Machine-learning estimates, not calculations

{"formula": "orthorhombic PtGe2(010) on a tetragonal Pd4Se(110) substrate", "xc": "surrogate r2SCAN+rVV10", "work of separation [J/m²]": 3.1}
{"formula": "Pnnm NiSb2(101) on F-43m AlSb(100)", "xc": "surrogate r2SCAN+rVV10", "remark": "this method failed a lab check: work of separation", "work of separation [J/m²]": 1.3}
{"formula": "α-W(100) on a tetragonal Zr2Ni(101) substrate", "xc": "surrogate r2SCAN+rVV10", "work of separation [J/m²]": 5.2}
{"formula": "α-Al(111) on a pyrite CoS2(100) substrate", "xc": "surrogate r2SCAN+rVV10", "work of separation [J/m²]": 1.6}
{"formula": "P4/mbm Hf3Ge2(110) on Immm Li2PdO2(001)", "xc": "surrogate r2SCAN+rVV10", "remark": "this method failed a lab check: work of separation", "work of separation [J/m²]": 1.9}
{"formula": "tetragonal TiAl(101) on a cubic Ca3SnO(110) substrate", "xc": "surrogate r2SCAN+rVV10", "remark": "this method failed a lab check: work of separation", "work of separation [J/m²]": 1.2}
{"formula": "I4/mmm NbGa3(112) on Pna21 MgGeN2(010)", "xc": "surrogate r2SCAN+rVV10", "remark": "this method failed a lab check: work of separation", "work of separation [J/m²]": 2.1}
{"formula": "Fm-3m Au(111) on Amm2 BaTiO3(010)", "xc": "surrogate r2SCAN+rVV10", "remark": "this method failed a lab check: work of separation", "work of separation [J/m²]": 0.7}
{"formula": "Pnnm FeP2(001) on R-3 CaMgC2O6(10-11)", "xc": "surrogate r2SCAN+rVV10", "work of separation [J/m²]": 0.8}
{"formula": "L12-ordered CuAu3(111) on a cubic YH2(111) substrate", "xc": "surrogate r2SCAN+rVV10", "work of separation [J/m²]": 2.1}
{"formula": "cubic CsPbF3(100) on an orthorhombic InOF(011) substrate", "xc": "surrogate r2SCAN+rVV10", "work of separation [J/m²]": 1}
{"formula": "Pnma SrNbO3(010) on P-3m1 SrMg2Bi2(0001)", "xc": "surrogate r2SCAN+rVV10", "remark": "this method failed a lab check: work of separation", "work of separation [J/m²]": 1.3}